Estimates from a network trained on simulations for known or invented materials (not simulated directly):

With ML-r2SCAN on a learned potential's paths, we obtain for Hg migration by the interstitial mechanism in Ti3Hg2 [P4/m] (path: the easiest) an E<sub>mig</sub> of 0.15 eV.